ML estimates for materials that may not exist (not calculations).

Calculations on Sr₂IrMg₃ in P6₃/mmc with ML-r2SCAN meta-GGA yield a predicted band gap Eg of 0.00 eV.
Calculations on MgSc3ZnSnPd6 in Cmcm with ML-PBEsol+SOC yield a bulk resistivity at room temperature of 27.4 micro-ohm cm.
Calculations on a (100)-oriented NaCuTe surface in I4₁md with an ML model of the study of adsorption in HSE06+D4 (starting from r2SCAN's structures) yield an E_ads(O) from HSE06+D4 of 1.48 eV.
With ML-r2SCAN with HSE06 band edges, we obtain for the Ta₅Si₃/GaN (0001) interface (remark: this method failed a lab check) a barrier height ΦBn of 0.99 eV.
Calculations on the (10-11) surface of SrCa2Bi2 in P-3m1 with ML-r2SCAN meta-GGA yield an ionisation energy of 3.58 eV.
With ML-r2SCAN meta-GGA, we obtain for a (120)-oriented Li₂CdGeS₄ surface in Pmn2₁ an ionisation energy of 6.17 eV.
With ML-r2SCAN meta-GGA, we obtain for the (114) surface of Pd4ZnAs in Pnma a work function φ of 4.83 eV.
Calculations on NaGaSe₂ in I4/mcm with ML-r2SCAN and r2SCAN+rVV10 yield a static dielectric constant κ of 13.9.
Calculations on the In₀.₀₆₂₅Al₀.₀₆₂₅Ga₀.₈₇₅Sb–Al₀.₂₅Ga₀.₇₅As₀.₁₂₅Sb₀.₈₇₅ heterointerface on a (110) GaSb substrate with ML-HSE06+SOC (remark: this method failed a lab check) yield a VBM of the first layer relative to the second layer of 0.15 eV.
Calculations on ScHfSe₄ in P2/m with ML-r2SCAN+rVV10 yield a shear elastic modulus of 17.0 GPa.
Calculations on amorphous Ge82Bi14Zr4 oxide with ML-r2SCAN+rVV10 (remark: a learned potential made the glass) yield a density of 4.41 g/cc.
With ML-HSE06 hybrid DFT, we obtain for N on Se's site in FeAl2Se4 in I-4 (remark: further charges may be stable) a (0/-) charge transition level above the VBM of 0.85 eV.
With ML-r2SCAN meta-GGA, we obtain for barium monosilicide (BaSi) in C2/m a K0 of 29.8 GPa.
Calculations on a (001)-oriented Tl₄Sr₈PdNb₁₁O₃₉F surface in P4 with ML-r2SCAN meta-GGA yield a surface energy per unit area of 0.17 J/m2.
Calculations on a (010)-oriented Mg₂ZnCd₄Ni₂F₁₈ surface in Cc with ML-r2SCAN meta-GGA yield an ionisation energy of 7.34 eV.
Calculations on a neutral O vacancy in RbNaO in P4/nmm (O-rich) with ML-r2SCAN meta-GGA yield a ΔEf of 5.06 eV.